formula; space group; system; functional; remark; result
Pt6B; C2/c, #15; (111) surface plane; ML-DFT (r2SCAN); -; surface formation energy 1.63 J/m²
Zn2PbTiO6; Amm2, #38; (010) surface plane; ML-DFT (r2SCAN); -; ionisation energy 6.85 eV
F-43m GaSb(110)/Pm-3m CsHgF3(110); -; -; ML-r2SCAN+rVV10; this method failed a lab check; ideal work of separation 1.29 J/m²
amorphous Zr76In24; -; -; ML-r2SCAN+rVV10; a learned potential made the glass; elastic modulus 76 GPa
In(SeO3)H; P3, #143; -; ML-hybrid DFT (HSE06); -; ε∞ 3.33
amorphous Hf0.81Al0.1Si0.09OxNy (N/(N+O) = 0.5); -; -; ML-r2SCAN+rVV10; a learned potential made the glass; elastic modulus 165 GPa
P4/mmm CuAu(110)/I-42d CuAlSe2(103); -; -; ML-r2SCAN+rVV10 with HSE06 band edges; this method failed a lab check; Schottky barrier to the conduction band 1.38 eV
HgZn2In2I6; P-1, #2; -; ML-r2SCAN+rVV10; -; formation enthalpy -0.50 eV atom⁻¹
LaGe3Te6As3; R32, #155; -; ML-r2SCAN+rVV10; -; static εr 66
BiAl0.5Lu0.5O3/CaSnO3 heterojunction on a (001) PrScO3 substrate; -; -; an ML model of a dielectric-dependent hybrid+SOC; this method failed a lab check; valence band step from the second layer to the first layer 1.31 eV
KNb0.75Sb0.25O3/BaTiO3 heterojunction on a (001) NdScO3 substrate; -; -; an ML model of a dielectric-dependent hybrid+SOC; this method failed a lab check; valence band step from the second layer to the first layer -0.39 eV
La4Mg3Ga2Cu7Sn6; Amm2, #38; -; ML-DFT (r2SCAN); -; modulus of rigidity 44.2 GPa
body-centered cubic Nb; -; Fe as a dilute alloying solute; ML-DFT (r2SCAN); -; heat of solution with respect to the pure elemental solute 0.38 eV
HfAl3/GaN(10-10); -; -; ML-r2SCAN with HSE06 band edges; this method failed a lab check; Schottky barrier to the conduction band 0.61 eV
Cu2AgIn2S5; Cm, #8; neutral missing Cu atom (v_Cu), at the Cu-rich extreme; ML-DFT (r2SCAN); -; defect formation enthalpy ΔHf 1.13 eV
Bi2TiO5; C2/c, #15; (11-2) surface plane, from the bulk band edges; ML-r2SCAN+U; -; ionisation energy 6.50 eV
bilayer NbTe2Br2; -; -; ML-r2SCAN+rVV10; this method failed a lab check; W_sep 0.239 J/m²
amorphous Si50Y37Mg13 oxide; -; -; ML-r2SCAN+rVV10; a learned potential made the glass; elastic modulus 94 GPa
MnPt2; P63/mmc; -; ML-DFT (r2SCAN); -; formation enthalpy -0.50 eV atom⁻¹
MnPd3Ge2; P-62m; (11-21) surface; ML-DFT (r2SCAN); -; Ead of S using r²SCAN -1.43 eV
amorphous La2O3-TiO2-Nb2O5 (36.2 mol% La2O3 and 21.3 mol% Nb2O5, balance TiO2); -; -; ML-r2SCAN with HSE06's shift; "a learned potential made the glass; this method failed a lab check"; estimated optical gap E_opt from Tauc extrapolation 4.54 eV
CaLaIrGa; Amm2, #38; -; ML-DFT (r2SCAN); -; formation enthalpy -0.66 eV atom⁻¹
CsBi; P21/c, #14; -; ML-r2SCAN+rVV10; -; average lattice thermal conductivity κL at 300 K without isotope scattering (Boltzmann transport equation, r2SCAN) 0.316 W/mK
amorphous Si0.58B0.28Al0.14OxNy (N/(N+O) = 0.09); -; -; ML-r2SCAN+rVV10; a learned potential made the glass; elastic modulus 66 GPa